Estimates, from a fitted model

# ML-estimated electron affinity [eV]; ML-estimated Debye θ [K]; ML-estimated rigidity modulus [GPa]
CH₆NGeBr₃ 3.25, 175, 5.2